Estimates, from a fitted model

Columns: ML-estimated band gap [eV]; ML-estimated static dielectric constant; ML-estimated atomic volume [Å³ per atom]
SrVO2N 1.78 18.4 14.0
Cd3SbS4Cl 2.37 18.5 24
Rb3NbTe4 (Pnma) 1.84 8.1 42
AlH3S0.01N0.99Cl3 (Pbca) 6.58 4.15 17.4
SmEuMn3Sb2O13 2.04 16.9 11.6
Na2Be3SnHgS7 2.71 10.3 19.9
AgEuSe2 1.27 16.2 24
Mn0.08TePb0.92 0.40 292 33
LiTa0.3Nb2.7O8 3.74 34.6 11.3
Al3Te2S 1.87 11.9 25
NaSn2As3 0.83 20.5 27
SnGaS4Ag 2.35 9.4 23
P1.8Cr0.2WO6 2.14 6.7 13.4
Sr0.1Cr4MnZn0.9S8 1.56 10.7 18.3
PdSnSe3 1.30 14.1 25
MgScO4B0.92N0.08 5.63 12.0 10.2
Cu3BiSe3 0.84 27.9 21
SrCdSe2 2.31 14.6 27
Rb2Zn3Te4 2.59 10.2 33
La10S5.6Se8.4O 2.35 17.7 26
EuSrCuS3 1.73 13.6 22
LiCdI3 3.32 9.5 34
Ba2NiSO6 3.94 10.8 13.9
Y(AgTe)3 0.63 16.8 27
LiGa0.5In0.5Te2 (I-42d) 1.85 9.5 30
GeSe0.06S0.94 1.57 20.1 21
Cs2BeGe3S8 3.33 7.7 27
Li2SnP2Se6 1.89 17.1 24
CsGd9(Cd2Se9)2 2.01 14.0 29
MgInAlTe4 (I-4) 1.95 10.1 33
CsDy0.94Ho0.06ZnTe3 1.73 12.1 35
SrNiSO 1.03 14.4 17.6